Estimated by a model fitted to DFT

Crystal; Space group; System; Theory; Remark; Result
monoclinic HfO2; P21/c; Li on Hf's site next to S on O's site; ML-HSE06; -; binding energy (positive if they attract) (Li_Hf(-1) + S_O(+2) → Li_Hf–S_O(+1)) 4.89 eV
4H-SiC; P63mc; interstitial K next to interstitial Na; ML-estimated HSE06; shallow levels aren't counted; transition level above valence band (+2/0) 3.01 eV